Estimated by a model fitted to DFT

monoclinic HfO2 (P21/c), Ta on Hf's site next to interstitial Mn
functional: estimated HSE
complex binding energy (neutral pair from neutral constituents, isolated defects minus complex): 0.77 eV